Surrogate-model predictions

{"formula": "Ir(001) deposited on B-type pentoxide-structured Nb₂O₅(100)", "xc": "ML-predicted r2SCAN+rVV10", "remark": "this method failed a lab check: a work of adhesion's change between two substrates", "work of separation W_sep [J/m2]": 1.54}
{"formula": "cubic ZrRu(111) with a fcc Au(110) overlayer", "xc": "ML-predicted r2SCAN+rVV10", "work of separation W_sep [J/m2]": 3.68}
{"formula": "P4/mmm BaNb4O6(001) on P4mm PbTiO3(210)", "xc": "ML-predicted r2SCAN+rVV10", "remark": "this method failed a lab check: work of separation", "work of separation W_sep [J/m2]": 1.72}
{"formula": "Ba(110) deposited on FeB-structured TiSi(001)", "xc": "ML-predicted r2SCAN+rVV10", "remark": "this method has passed no lab check, and failed one on pairs that react", "work of separation W_sep [J/m2]": 1.55}
{"formula": "P-3m1 SnSe2(0001) on Fm-3m CaTe(100)", "xc": "ML-predicted r2SCAN+rVV10", "work of separation W_sep [J/m2]": 0.31}
{"formula": "Cmcm VB(010) on Fm-3m La(100)", "xc": "ML-predicted r2SCAN+rVV10", "work of separation W_sep [J/m2]": 2.95}
{"formula": "cubic Si(111) with a zinc-blende BeTe(111)B overlayer", "xc": "ML-predicted r2SCAN+rVV10", "work of separation W_sep [J/m2]": 0.9}
{"formula": "Rh(111) on WC-ended W2C(110) (ζ-Fe2N structure)", "xc": "ML-predicted r2SCAN+rVV10", "remark": "this method has passed no lab check, and failed one on pairs that react", "work of separation W_sep [J/m2]": 4.78}
{"formula": "orthorhombic Cu₂GeTe₃(101) with a B2 VTc(100) overlayer", "xc": "ML-predicted r2SCAN+rVV10", "work of separation W_sep [J/m2]": 3.19}
{"formula": "Pm-3m Ni3Si(110) on Pm-3m NdHg(111)", "xc": "ML-predicted r2SCAN+rVV10", "work of separation W_sep [J/m2]": 3.34}
{"formula": "fcc Al(111) with a tetragonal CuMnAs(100) overlayer", "xc": "ML-predicted r2SCAN+rVV10", "work of separation W_sep [J/m2]": 2.13}
{"formula": "P6/mmm YCo5(0001) on Fddd InOF(100)", "xc": "ML-predicted r2SCAN+rVV10", "remark": "this method failed a lab check: work of separation", "work of separation W_sep [J/m2]": 2.43}
{"formula": "Pm-3m LaZn(100) on Fd-3m PrPt2(100)", "xc": "ML-predicted r2SCAN+rVV10", "work of separation W_sep [J/m2]": 3.15}
{"formula": "orthorhombic ZnSiN₂(010) with a trigonal Ta₂C(10-10) overlayer", "xc": "ML-predicted r2SCAN+rVV10", "remark": "this method failed a lab check: work of separation", "work of separation W_sep [J/m2]": 3.51}
{"formula": "Pm-3m LaPd3(111) on I4/mmm Ba4As2O(001)", "xc": "ML-predicted r2SCAN+rVV10", "remark": "this method failed a lab check: work of separation", "work of separation W_sep [J/m2]": 1.31}
{"formula": "zinc-blende AlSb(110) with a MAX-phase Ti₂AlN(0001) overlayer", "xc": "ML-predicted r2SCAN+rVV10", "remark": "this method failed a lab check: work of separation", "work of separation W_sep [J/m2]": 2.69}